Rough figures, taken from calculations and perturbed at random.

With approximate HSE06, the migration barrier Em in the [0 0 1] direction for ruthenium hopping between interstitial positions in Al2 O3 (R-3c, No. 167, corundum, charge state +2) (remark: At the highest saddle the closed shell isn't the lowest electronic state) is about 4.71 eV.
Result for bromine hopping between interstitial positions in O1 Zn1 (P63mc, No. 186, wurtzite, charge state +1) (remark: In r2SCAN a form with the displaced host atom further from the guest, or the host further rearranged, lies up to 0.2 eV below the lowest compact form), approximate HSE06 level, migration energy for two-dimensional diffusion in the (0 0 1) plane: 0.7 eV.
The Em (3D) obtained with approximate HSE06 for iron hopping between interstitial positions in C (Fd-3m, No. 227, diamond-cubic, charge state +1, unpaired electrons: 1) is 0.76 eV.
The entry for V_{Zn}-mediated Ca_{Zn} diffusion in Se1 Zn1 (F-43m, No. 216, zinc-blende, charge state -2) (remark: The r2SCAN search in 128 sites also met a path whose top is at only about 1.3 eV) records the approximate HSE06 Em (3D) as about 1.45 eV.
At the approximate HSE06 level, the Em (3D) for platinum hopping between interstitial positions in Al2 O3 (R-3c, No. 167, corundum, charge state 0) (remark: r2SCAN's barrier changed by +0.32 eV from the smaller supercell to the larger, so it may not be converged in the cell's size) is 1.39 eV.
For S migration by the interstitial mechanism in GaP (F-43m, zinc-blende, charge 0), approximate HSE06 gives the Em (3D) as about 0.73 eV.
Note on molybdenum hopping between interstitial positions in Hf1 O2 (Pca21, No. 29, polar orthorhombic, charge state +2) (remark: If the spin changes on the way, to 2 unpaired electrons, the barrier in r2SCAN could be as low as 2.79 eV; If the spin changes on the way, to 2 unpaired electrons, the barrier in HSE06 could be as low as 2.98 eV): migration barrier Em in the [1 0 0] direction with approximate HSE06 is about 3.2 eV.
